Machine-learning estimates, not calculations

We ran estimated r2SCAN+rVV10 on Fd-3m HfMo2(110) on P2/c ScTaO4(110) (remark: this method failed a lab check: work of separation) and found that its work of separation per unit area is 2.4 J/m2.
When orthorhombic BaCu4S3 (010) on top of tetragonal CaWO4 (001) is calculated with estimated r2SCAN+rVV10, the work of separation per unit area is 0.5 J/m2.
When TaN (10-11) [P-6m2] on top of hexagonal Zr3Al3C5 (0001) is calculated with estimated r2SCAN+rVV10, the work of separation per unit area is 3 J/m2.
We ran estimated r2SCAN+rVV10 on cubic CuBr (110) on top of tetragonal CuInSe2 (110) and found that its work of separation per unit area is 0.7 J/m2.